Surrogate-model predictions

| crystal | symmetry | case | functional | remark | result |
|---|---|---|---|---|---|
| rutile SnO2 | P42/mnm | interstitial F next to interstitial Mn | surrogate HSE06 | - | Eb (Fᵢ (q = -1) + Mnᵢ (q = +2) -> (Fᵢ–Mnᵢ) (q = +1), positive means attraction) 1.22 eV |
| HfZrO4 | Pc | K on Zr's site next to interstitial O, an ordered alloy | surrogate HSE06 | shallow levels aren't counted | (−/3−) charge transition level above the VBM 2 eV |
| orthorhombic disilicon dinitride oxide | Cmc2₁, #36 | Si-site Ca neighboring Si-site Cu (Ca_Si–Cu_Si) | estimated HSE06 | - | Eb (Fermi level at the valence band maximum, positive means attraction) 1.37 eV |
| zinc-blende ZnS | F-43m | Se on S's site next to interstitial C | estimated HSE06 | - | Eb (Fermi level at the conduction band minimum, positive means attraction) 0.27 eV |
| corundum (aluminum oxide) | - | Al-site Ca neighboring O-site Se (Ca_Al–Se_O) | estimated HSE06 | shallow levels aren't counted | (3+/2+) charge transition level above the VBM 0.9 eV |
| InGaAs2 | P-4m2 | Re migration by the interstitial mechanism, ordered zinc-blende, charge +2 | ML-predicted r2SCAN | - | migration barrier 0.82 eV |
| NiSi2 | Fm-3m | Li migration by the vacancy mechanism, fluorite-type, on Si's site, paired with a vacancy of Si | ML-r2SCAN | - | migration barrier 1.72 eV |
| diamond cubic Si | Fd-3m | Zn on Si's site next to interstitial Fe | ML-predicted HSE06 | - | Eb (neutral pair from neutral constituents, positive means attraction) 1.72 eV |
| rutile titanium dioxide | - | Ti-site Cu neighboring a Co interstitial (Cu_Ti–Coᵢ) | estimated HSE06 | - | Eb (Cu_Ti (q = -3) + Coᵢ (q = +2) -> (Cu_Ti–Coᵢ) (q = -1), positive means attraction) 0.89 eV |
| wurtzite aluminum nitride | P6₃mc, #186 | Al-site Fe neighboring Al-site Ge (Fe_Al–Ge_Al) | surrogate HSE06 | - | Eb (Fe_Al (q = -1) + Ge_Al (q = -1) -> (Fe_Al–Ge_Al) (q = -2), positive means attraction) -0.07 eV |
| alpha-quartz silica | P3₂21, #154 | vacancy on the O sublattice neighboring a Fe interstitial (V_O–Feᵢ) | ML-estimated HSE06 | - | Eb (Fermi level at the valence band maximum, positive means attraction) -2.51 eV |
| zincblende gallium arsenide | - | Ga-site Na neighboring Ga-site Si (Na_Ga–Si_Ga) | ML-estimated HSE06 | - | Eb (Na_Ga (q = -2) + Si_Ga (q = +1) -> (Na_Ga–Si_Ga) (q = -1), positive means attraction) 0.69 eV |
| rhombohedral yttrium oxyfluoride | - | interstitial Ta (Taᵢ) diffusion, charge state +3 | ML-predicted r2SCAN | - | migration barrier 2.05 eV |
| diamond-cubic germanium | Fd-3m, #227 | substitutional Al neighboring a Na interstitial (Al_Ge–Naᵢ) | ML-estimated HSE06 | - | Eb (Al_Ge (q = -1) + Naᵢ (q = +1) -> (Al_Ge–Naᵢ) (q = 0), positive means attraction) 0.38 eV |
| monoclinic gallium(III) oxide | - | Ga-site Mo neighboring a F interstitial (Mo_Ga–Fᵢ) | ML-estimated HSE06 | - | Eb (Mo_Ga (q = 0) + Fᵢ (q = -1) -> (Mo_Ga–Fᵢ) (q = -1), positive means attraction) 0.28 eV |
| m-zirconium dioxide | - | Zr-site Li neighboring Zr-site Sn (Li_Zr–Sn_Zr) | estimated HSE06 | - | Eb (neutral pair from neutral constituents, positive means attraction) 0.33 eV |
| HfO2 | Pca21 | Mg on Hf's site next to W on Hf's site | ML-estimated HSE06 | - | Eb (Mg_Hf (q = -2) + W_Hf (q = -1) -> (Mg_Hf–W_Hf) (q = -3), positive means attraction) -0.18 eV |
| bixbyite indium(III) oxide | - | In-vacancy-assisted migration of In-site Sr, charge state -4 | surrogate r2SCAN | - | migration barrier 2.39 eV |
| bixbyite yttria | - | Y-site Ti neighboring a vacancy on the Y sublattice (Ti_Y–V_Y) | ML-predicted HSE06 | - | Eb (Fermi level in the middle of the gap, positive means attraction) 1.27 eV |
| zircon-type hafnium silicate | - | Si-site Ga neighboring Hf-site Ti (Ga_Si–Ti_Hf) | ML-estimated HSE06 | shallow levels aren't counted | (2−/3−) charge transition level above the VBM 6.76 eV |
| cubic Sc2O3 | - | Na on Sc's site next to Zn on Sc's site | estimated HSE06 | shallow levels aren't counted | (2−/3−) charge transition level above the VBM 1.79 eV |
| rocksalt zirconium nitride | - | Zr-vacancy-assisted migration of Zr-site Ru | ML-r2SCAN | - | migration barrier 3.78 eV |
| 4H-silicon carbide | P6₃mc, #186 | Si-site K neighboring an O interstitial (K_Si–Oᵢ) | ML-predicted HSE06 | - | Eb (K_Si (q = -3) + Oᵢ (q = 0) -> (K_Si–Oᵢ) (q = -3), positive means attraction) 0.94 eV |
| wurtzite ZnO | P63mc | In on Zn's site next to interstitial Cu | estimated HSE06 | - | Eb (In_Zn (q = +1) + Cuᵢ (q = +2) -> (In_Zn–Cuᵢ) (q = +3), positive means attraction) -1.1 eV |
| α-tin monoxide | - | Sn-site Fe neighboring Sn-site Ga (Fe_Sn–Ga_Sn) | estimated HSE06 | - | Eb (Fe_Sn (q = 0) + Ga_Sn (q = -1) -> (Fe_Sn–Ga_Sn) (q = -1), positive means attraction) 0.06 eV |
| 2H-molybdenum disulphide | - | S-site N neighboring a Be interstitial (N_S–Beᵢ) | ML-predicted HSE06 | - | Eb (Fermi level at the conduction band minimum, positive means attraction) 1.51 eV |
| zincblende SiGe | - | Ge-site Ca neighboring Ge-site Ga (Ca_Ge–Ga_Ge), an ordered alloy | ML-HSE06 | - | Eb (Ca_Ge (q = 0) + Ga_Ge (q = -1) -> (Ca_Ge–Ga_Ge) (q = -1), positive means attraction) 0.31 eV |
| C54 titanium disilicide | - | Si-vacancy-assisted migration of Si-site C | ML-r2SCAN | - | migration barrier 1.03 eV |
| cubic indium phosphide | F-43m, #216 | In-site Cu neighboring In-site Mg (Cu_In–Mg_In) | ML-predicted HSE06 | - | Eb (neutral pair from neutral constituents, positive means attraction) 0.11 eV |
| TaN | P-6m2 | Ag migration by the vacancy mechanism, WC-type, on N's site, paired with a vacancy of N | ML-predicted r2SCAN | - | migration barrier 4.85 eV |
| WS2 | P63/mmc | Sc migration by the interstitial mechanism, bulk 2H, charge +3 | ML-r2SCAN | - | migration barrier 1.28 eV |
| wurtzite gallium nitride | P6₃mc, #186 | vacancy on the Ga sublattice neighboring a N self-interstitial (V_Ga–Nᵢ) | estimated HSE06 | - | Eb (V_Ga (q = -2) + Nᵢ (q = 0) -> (V_Ga–Nᵢ) (q = -2), positive means attraction) 3.19 eV |